These calculated values have been blurred a little, so none is exact.

The short answer is that the approximate HSE06 hybrid DFT pair binding energy (neutral defects, > 0 is attractive) for an As-for-N substitution complexed with an O-for-N substitution in wurtzite GaN (P6_3mc) is 0.1 eV.
In this work, the average segregation energy per defect for the O-decorated Σ3(112) GB in Mo (interstitial position 1) at the approximate r2SCAN meta-GGA level is about -1.75 eV.
If approximate r2SCAN meta-GGA is used for zinc substituted for germanium or silicon at the interface of Si0.75Ge0.25 grown on Si(110) (1.19×10¹⁴ per cm²) (remark: the alloy is an ordered stand-in), the resulting impurity energy in bulk Si0.75Ge0.25 relative to bulk silicon is about -0.41 eV.
Approximate r2SCAN meta-GGA | interstitial Cr (Cr_i) diffusion in bixbyite Sc2O3 (Ia-3, +3 charge state, unpaired electrons: 3) (remark: r2SCAN's barrier changed by -0.40 eV from the smaller supercell to the larger, so it may not be converged in the cell's size) | Em (3D) | 2.18 eV
The value we adopt for the approximate HSE06 hybrid DFT band offset shift (Si0.5Ge0.5 − Si) of Pb in place of Ge or Si at the interface of Si0.5Ge0.5 on Si(111) (1.95×10¹⁴ per cm²) (remark: the alloy is an ordered stand-in) is about -0.01 eV.
Here the unrelaxed W_sep for Mg on amorphous SiO2 (remark: a learned potential made the glass) is given by approximate r2SCAN meta-GGA as 0.98 J/m².
In the case of the CF/MgAl2Se4 vdW heterojunction, the CBM of CF relative to MgAl2Se4 from approximate r²SCAN+rVV10 with HSE06 band edges is -0.74 eV.
Note on Fe migration by the vacancy mechanism in GaN (P63mc, wurtzite, on Ga's site, paired with a vacancy of Ga, charge -3, unpaired electrons: 5): 2D migration barrier in the (0 0 1) plane with approximate HSE06 hybrid DFT is 2.25 eV.
Density functional theory with approximate HSE06 hybrid DFT puts the pair binding energy (neutral defects, > 0 is attractive) for a Zr-for-Al substitution complexed with an Al vacancy defect in w-AlN (remark: v_Al can rearrange into a lower defect) at 4.16 eV.
In this work, the interstitial energy in the In0.5Al0.5As interior with respect to the main interface site for In0.5Al0.5As on In0.5Ga0.5As(001) with H incorporated interstitially at the interface (1.44×10¹⁴ per cm²) at the approximate HSE06 hybrid DFT level is about 0.26 eV.
